Machine-learning estimates, not calculations

| formula | method | remark | work of separation [J/m2] |
|---|---|---|---|
| Pt(111) grown on ThN(100) | ML-predicted r2SCAN+rVV10 | - | 4 |
| Ru5Si3(010) grown on TiB2(0001) | ML-predicted r2SCAN+rVV10 | - | 5.8 |
| Cu6Sn5(100) grown on PdGa(100) | ML-predicted r2SCAN+rVV10 | - | 1.9 |
| Hf3Ge2(111) grown on Pt(100) | ML-predicted r2SCAN+rVV10 | - | 5.6 |
| Na2O(110) grown on HgCdTe2(100) [zincblende (110)] | ML-predicted r2SCAN+rVV10 | - | 0.7 |
| Fm-3m Al(111) on F-43m AlP(111)A | ML-predicted r2SCAN+rVV10 | this method failed a lab check: work of separation | 1.4 |
| AlAs(100) grown on MgSiAs2(001) | ML-predicted r2SCAN+rVV10 | - | 2 |
| Pt2Si(101) grown on CaGeN2(110) | ML-predicted r2SCAN+rVV10 | this method failed a lab check: work of separation | 2 |
| Zr(10-11) grown on InAs(100) | ML-predicted r2SCAN+rVV10 | this method failed a lab check: work of separation | 3 |
| Pm-3m SrHg(111) on P-6m2 WC(11-20) | ML-predicted r2SCAN+rVV10 | - | 2.5 |
| Fd-3m ZrMo2(100) on Fm-3m Ag(111) | ML-predicted r2SCAN+rVV10 | - | 2.8 |
| FeSn(10-10) grown on La2Si2O7(001) | ML-predicted r2SCAN+rVV10 | this method failed a lab check: work of separation | 1.1 |
| LiPb(10-11) grown on Ti5Si3(10-10) | ML-predicted r2SCAN+rVV10 | - | 2.3 |
| ScSe(100) grown on YCuO2(10-10) | ML-predicted r2SCAN+rVV10 | this method failed a lab check: work of separation | 0.9 |
| R-3m Bi(01-12) on Fm-3m CoSi2(110) | ML-predicted r2SCAN+rVV10 | - | 1.4 |
| Au(001) on VN(001) (rock salt structure) | ML-predicted r2SCAN+rVV10 | this method has passed no lab check, and failed one on pairs that react | 1.6 |
| LiO(10-10) grown on ZnGa2O4(111) | ML-predicted r2SCAN+rVV10 | - | 1.6 |
| Pt2Ge3(100) grown on YNiBi(110) | ML-predicted r2SCAN+rVV10 | this method failed a lab check: work of separation | 2.3 |
| Pn-3m SiC2N4(110) on Pnma Ca3AsN(100) | ML-predicted r2SCAN+rVV10 | - | 0.7 |
| Yb(111) grown on Bi2Ru2O7(111) | ML-predicted r2SCAN+rVV10 | - | 3.8 |
| Pt3Ge2(101) grown on Ti(0001) | ML-predicted r2SCAN+rVV10 | - | 4.4 |
| LiF(100) grown on NiBr2(0001) | ML-predicted r2SCAN+rVV10 | - | 0.2 |
| R3m NiS(10-11) on Fddd TiSi2(111) | ML-predicted r2SCAN+rVV10 | - | 2 |
| Ti(0001) on top of Co2Si-structured Ni2Si(100) | ML-predicted r2SCAN+rVV10 | this method has passed no lab check, and failed one on pairs that react | 4.5 |